Estimated by a model fitted to DFT

Crystal; Theory; Remark; Work of separation [J/m²]
cubic ThO2(110) covered by rhombohedral perovskite LaCuO3(10-14); ML-r2SCAN+rVV10; this method failed a lab check: work of separation; 1.58
orthorhombic Y3Ge5(001) covered by monoclinic Co2Al9(001); ML-r2SCAN+rVV10; -; 2.27
tetragonal Nb3Si2(100) covered by orthorhombic YSi(111); ML-r2SCAN+rVV10; -; 2.84
rhombohedral Y2C(10-14) covered by tetragonal CuMnAs(100); ML-r2SCAN+rVV10; -; 2.13